Estimates, from a fitted model

# ML-estimated band gap [eV]; ML-estimated static dielectric constant; ML-estimated total thermal conductivity [W/(m K)]; ML-estimated volume per atom [Å³/atom]; ML-estimated Debye temperature [K]
Na2Dy4Ag4S9 | 2.29 15.8 0.94 21.7 243
Rb4Sn5Sb8Se24 | 1.29 29.7 0.58 29.9 156
Rb2SrGeS4 | 3.65 9.0 0.97 28.2 208
Cs2TaAgTe4 | 1.59 7.9 0.60 40.4 103
Ge0.99Sn0.01Te (R3m) | 0.66 101 1.65 27.4 212
YbTa0.3Nb0.7O4 | 4.62 20.5 3.14 11.90 438
FeAg0.25K0.75Se2 | 0.71 12.0 1.61 26.2 178
Ba3Sn0.5Bi2.5Se8 | 0.77 52 0.442 30.7 182
La1.8Sr0.2NiO4 (I4/mmm, tetragonal) | 3.51 32.3 2.52 13.42 401
PbMo0.71W0.29O4 | 3.43 28.9 1.34 14.92 234
Li2Sn0.25Cr0.75TeO6 (Pnn2, orthorhombic) | 2.67 14.1 2.71 10.28 532
CuPt4GaS8 | 0.75 13.6 4.01 17.91 277
KAlS2 | 4.48 7.8 2.34 25.1 262
ZnSiAg2Se4 (Pc, monoclinic) | 2.37 9.1 0.417 23.7 204
KRb2BiCl6 (Fm-3m) | 3.25 9.3 0.52 33.3 160
AlEu(SeO3)3 | 3.16 9.6 2.23 14.02 325
Sr3Sb2S7 | 2.06 17.8 1.05 25.9 238
Sr3In6Ge2Se16 | 2.09 14.5 0.53 27.4 193
Na3GaSb2 | 0.83 15.5 1.31 28.4 206
Ge2H6Se | 4.23 5.7 3.99 15.29 196
CsGaHgO3 | 3.00 10.4 1.32 18.61 204
Co0.95Ni0.05TiO3 | 2.27 21.5 3.76 10.27 562
La(AlS2)3 | 3.21 14.1 1.24 21.3 345
InAg1.75Sb5.75Se10.34O0.66 | 1.00 63 0.51 25.6 169